formula, symmetry, method, interband ε_2 at 3 eV
Zn4Ag2Ti3, #12, ML-DFT (r2SCAN), 11.4
Pt5Sc6, #71, ML-r2SCAN+rVV10, 5.06
ZrCdS2, #166, ML-DFT (r2SCAN), 4.82
FeIrV2, #123, ML-DFT (r2SCAN), 23.8
SmPd4In, F-43m, ML-DFT (r2SCAN), 11.2
Ru5Ge7, I4mm, ML-DFT (r2SCAN), 19.2
Ag15Ni4Al10Ta6, #12, ML-DFT (r2SCAN), 14.0
Ga3Ca9Ba, #12, ML-DFT (r2SCAN), 4.46